Properties predicted by machine learning:

| Crystal | Space group | Case | Theory | Remark | Result |
|---|---|---|---|---|---|
| LaCoSi<sub>6</sub>B<sub>2</sub>Au | P-6m2 | - | ML-r²SCAN | - | tensile modulus 195 GPa |
| Rb<sub>3</sub>Ba<sub>2</sub>Tc<sub>2</sub>O<sub>8</sub>(SbO<sub>4</sub>) | P2<sub>1</sub>/m | - | ML-r²SCAN0 | - | theoretical density 4.52 g cm⁻³ |
| KSeO<sub>3</sub>F | P2<sub>1</sub>/c | - | ML-r²SCAN + SOC | - | r2SCAN E<sub>g</sub> w/ SOC 4.46 eV |
| Sr<sub>3</sub>In<sub>3</sub>N<sub>5</sub> (01-12) surface | P-3m1 | - | ML-r²SCAN | - | direction-averaged surface stress (tensile positive) 0.83 N/m |
| MnAu<sub>2</sub>Zn<sub>2</sub> | C2/m | - | ML-r²SCAN | - | lowest volume plasmon energy E<sub>p</sub> 11.8 eV |
| Ca<sub>2</sub>MnFeS<sub>5</sub> | Pnma | at 300 K | ML-r²SCAN+U | - | 90% quantile of the κ<sub>L</sub>-weighted phonon frequency distribution 141 cm-1 |
| Rb<sub>3</sub>AuSe | P2<sub>1</sub>/m | - | ML-r²SCAN+rVV10 | - | spin-orbit-corrected formation energy per atom -0.78 eV atom⁻¹ |
| C<sub>10</sub>H<sub>15</sub>AuClOP | P-1 | - | ML-r²SCAN+rVV10 | - | pressure derivative of the band gap -108 meV/GPa |
| BaSb<sub>2</sub>Se<sub>4</sub> | R-3m | - | ML-r²SCAN+rVV10 shifted to the HSE06 gap | - | coefficient of direct absorption for 589 nm light 19.8 per μm |
| CoNi<sub>6</sub>Te<sub>2</sub> | I4mm | - | ML-r²SCAN | - | R(633 nm) 63.1 % |
| CaTlGaO2 | P4/mbm | - | ML-r²SCAN | - | −ε′/ε″ (633 nm) 0.79 |
| K<sub>6</sub>EuBr<sub>8</sub> | Fm-3m | - | ML-r²SCAN+rVV10 | - | predicted smallest direct band-gap energy E<sub>g</sub>,dir 1.12 eV |
| Y<sub>7</sub>Si<sub>3</sub>N<sub>2</sub> | P2/m | - | ML-r²SCAN | - | atomisation energy per atom 5.46 eV atom⁻¹ |
| MgSi<sub>3</sub>Zn<sub>2</sub> | Cmmm | - | ML-r²SCAN | - | imaginary part of the dielectric constant at a wavelength of 633 nm 19.5 |
| Mg<sub>2</sub>PtZn | Cmcm | - | ML-r²SCAN | - | average imaginary part of the interband relative permittivity (800–2500 nm) 36.2 |
| PuGeTe<sub>3</sub>Se | Cmc2<sub>1</sub> | - | ML-r²SCAN+rVV10 | - | θ<sub>D</sub> 160 K |
| K<sub>9</sub>Rb<sub>3</sub>Ag<sub>4</sub>Ru<sub>8</sub>O<sub>32</sub> | P2<sub>1</sub> | - | ML-r²SCAN | - | modulus of hydrostatic compression 29 GPa |
| film of Te(10-10) [P3<sub>1</sub>21] on TiPtGe(100) [F-43m] | - | - | ML-r²SCAN+rVV10 | - | shortest nearest-neighbor distance across the interface 2.63 Å |
| MgCd<sub>2</sub>Sb<sub>6</sub>S<sub>12</sub> | Fd-3m | - | ML-r²SCAN+rVV10 | - | mass-specific isochoric heat capacity at 298 K 0.358 kJ/(kg K) |
| CuPdAs | I4/mmm | - | ML-r²SCAN | - | atomisation energy per atom 3.73 eV atom⁻¹ |
| Mg<sub>3</sub>CoO<sub>4</sub> | C2/m | - | ML-r²SCAN+U | - | paramagnetic Curie temperature θ<sub>p</sub> -7 K |
| Mg3Fe4(PO4)6 | P-1 | - | ML-r²SCAN+U | - | max. atomic moment 4.0 Bohr magnetons |
| Be<sub>26</sub>GeS<sub>27</sub> | F-43m | - | ML-r²SCAN shifted to the HSE06 gap | - | long-wavelength refractive index 2.30 |
| LaRh<sub>3</sub>Si<sub>2</sub> | P6/mmm | - | ML-r²SCAN | - | ω<sub>p</sub>,max 7.51 eV |
| ZrNi2Al3 | P4/mmm | - | ML-r²SCAN | - | R(633 nm) 50.1 % |
| YAl<sub>3</sub>Ga | P2<sub>1</sub>/m | - | ML-r²SCAN | - | DOS at E<sub>F</sub> 0.339 per eV per atom |
| K<sub>3</sub>GdPdI<sub>2</sub>Cl<sub>2</sub>F | R3 | - | ML-r²SCAN + SOC | - | r2SCAN E<sub>g</sub> w/ SOC 0.63 eV |
| Sr2LaRuO6 (strontium lanthanum ruthenium oxide) | No. 14 | - | ML-r²SCAN | - | energy separation to the next conduction band of the same spin 0.17 eV |
| BaAg<sub>6</sub>Zn<sub>2</sub> | P4/mmm | - | ML-r²SCAN | - | absorptive part of the interband relative permittivity at 1.5 eV 20.5 |
| CsPbHgBr<sub>5</sub> | C2/c | - | ML-HSE06 | - | predicted electronic band gap E<sub>g</sub> with SOC included 2.49 eV |
| Co<sub>2</sub>CdGeTe<sub>2</sub>S<sub>2</sub> | Fmm2 | Ge vacancy (VGe), in the growth that favours it most | ML-r²SCAN+rVV10 with HSE06 band edges | further charges may be stable | E<sub>f</sub>(q = -1, E<sub>F</sub> = E<sub>VBM</sub>) 1.73 eV |
| Li<sub>2</sub>Cu<sub>2</sub>IrO<sub>6</sub> | P-3c1 | - | ML-r²SCAN | - | polaron-renormalized hole effective mass 3.04 m₀ |